Machine-learning estimates, not calculations

According to ML-estimated DFT-HSE06, the aluminum–oxygen complex (Al_{Si}–O_{i}) in quartz (SiO2) [P3221, trigonal] (remark: shallow levels aren't counted) has a transition level above valence band (+1/0) of 1.15 eV.

At the ML-DFT-HSE06 level, the gallium–manganese complex (Ga_{Zr}–Mn_{Zr}) in monoclinic ZrO2 (remark: shallow levels aren't counted) shows a transition level above valence band (-1/-2) of 2.14 eV.

At the ML-predicted DFT-HSE06 level, the arsenic–potassium complex (As_{Ge}–K_{i}) in Ge (remark: shallow levels aren't counted) shows a transition level above valence band (+2/0) of 0.56 eV.

According to estimated DFT-HSE06, the bromine–carbon complex (Br_{Te}–C_{Te}) in CdTe (remark: shallow levels aren't counted) has a transition level above valence band (+1/-1) of 0.28 eV.